Estimates for ideal, clean interfaces

YB₁₂(111) deposited on CaSnF₆(01-12) by estimated r2SCAN+rVV10 (remark: this method failed a lab check: work of separation) => work of separation 0.7 J/m²
Fm-3m Mg2Sn(110) on P63mc CdS(11-20) by estimated r2SCAN+rVV10 => work of separation 0.7 J/m²
YZn(100) deposited on NiGe(001) by estimated r2SCAN+rVV10 => work of separation 3.1 J/m²
Sr₄P₂O(001) deposited on Rb₂PtCl₆(100) by estimated r2SCAN+rVV10 => work of separation 0.5 J/m²
TaSb₂(001) deposited on Ta₂Se₃(10-1) by estimated r2SCAN+rVV10 => work of separation 1.2 J/m²
P6/mmm SrPd5(10-10) on P-3m1 Nd2O2S(0001) by estimated r2SCAN+rVV10 (remark: this method failed a lab check: work of separation) => work of separation 1.4 J/m²
Ta₅B₆(010) deposited on Ca₄P₂O(001) by estimated r2SCAN+rVV10 (remark: this method failed a lab check: work of separation) => work of separation 1.7 J/m²
ZnO(0001)A deposited on BAs(111)A by estimated r2SCAN+rVV10 => work of separation 3.2 J/m²
Fm-3m Al(100) on R-3m RbLuS2(0001) by estimated r2SCAN+rVV10 (remark: this method failed a lab check: work of separation) => work of separation 0.3 J/m²
IrGe₄(10-10) deposited on TiTc(100) by estimated r2SCAN+rVV10 => work of separation 4.2 J/m²
R-3m MoB2(01-12) on P-3m1 TiSe2(0001) by estimated r2SCAN+rVV10 => work of separation 1.4 J/m²
K(110)–TaN-terminated TaN(11−21) (ε-TaN structure) interface by estimated r2SCAN+rVV10 (remark: this method has passed no lab check, and failed one on pairs that react) => work of separation 1 J/m²
Pd₂B(101) deposited on ZnO(11-20) by estimated r2SCAN+rVV10 (remark: this method failed a lab check: work of separation) => work of separation 1.5 J/m²
YMg(110) deposited on TmMg(100) by estimated r2SCAN+rVV10 => work of separation 2 J/m²
MoP₂(111) deposited on NiTe₂(0001) by estimated r2SCAN+rVV10 => work of separation 0.9 J/m²
Rh₂P(100) deposited on PdCoO₂(0001) by estimated r2SCAN+rVV10 => work of separation 4.4 J/m²